Crystal, Space group, Case, Functional, Remark, Result
Fe(IO₃)₂, No. 4, -, ML-DFT-r2SCAN, without LO-TO splitting, ω_max(Γ) 779 cm^-1
Sr2(BO3)Br, P-3m1, "(10-12) surface, from the bulk band edges", ML-DFT-r2SCAN, -, ionization potential 5.00 eV
KLi7Al8Se16, Pna21, -, ML-DFT-r2SCAN, -, electronic part of the relative permittivity (ε_el) 4.45
K2CdTiSe4, I-42m, -, ML-r²SCAN and HSE06, -, electronic part of the relative permittivity (ε_el) 5.01
C₁₄H₂₁NO, No. 4, -, ML-r²SCAN+rVV10, -, average electron effective mass 5.7 m_e
V₄Ta₃Al, No. 47, (001) surface plane, an ML model of the study of adsorption in HSE06 (starting from r²SCAN's structures), -, HSE06-calculated hydrogen adsorption energy ΔE_H -1.15 eV
Au (111) on a N-ended δ-MoN-type MoN (112̄0) substrate, -, -, ML-r²SCAN+rVV10, this method failed a lab check, separation work 0.86 J m⁻²
Zr, No. 194, dilute-limit Ni incorporation, ML-DFT-r2SCAN, -, solution energy referenced to the solute's elemental chemical potential 0.60 eV
Tl(0001) on YF3(001) (β-YF3 structure), -, -, ML-r²SCAN+rVV10 with HSE06 band edges, -, n-type Schottky barrier height 3.84 eV
C2/m CuAl(11-2) on R-3m Th3N4(0001), -, -, ML-r²SCAN+rVV10, this method failed a lab check, ideal work of separation (W_sep) 1.67 J m⁻²
CaAl₂O₄, No. 11, Al self-interstitial (Alᵢ), ML-r²SCAN with HSE06 band edges, further charges may be stable, (1+/0) CTL above the VBM 6.05 eV
Ga₅GeAs₃Po, No. 1, (001) surface plane, ML-r²SCAN+rVV10, -, surface energy γ 0.77 J m⁻²